Estimates, from a fitted model

compound | ML-estimated formation enthalpy [eV/atom]
Al₃Hf₅: -0.37
RbAg₂Te₂: -0.50
Al₃NiEr: -0.60
TlIO₂F₂: -1.11
SrAsI₅: -0.85
RbOs8: 0.16
RbNdH4: -0.50
Sn₀.₄₄Ni₀.₅₆O₂: -1.21
Mn4In11 (space group P-1): -0.04
O₈PtZn₆: -1.54
Eu2MoO6: -2.96
MoF₄: -2.50
VNi: -0.13
TaNa₆F₁₁: -3.25
Cs2ErMn2Sb2As: -0.68
SrNa: -0.02